# ML estimates for known or invented materials (not first-principles results)

[ML-r²SCAN] (010) orthorhombic Sc₂HfMoO₈ surface (space group No. 65): surface energy = 0.70 J/m²